Machine-learning estimates, not calculations

- o-HfO₂ in Pca2₁, complex formed by a La atom occupying a Hf lattice site and Fe in an interstitial position: ML-hybrid DFT (HSE06) (remark: shallow levels aren't counted) charge-state transition level (+/0) referenced to the VBM 2.84 eV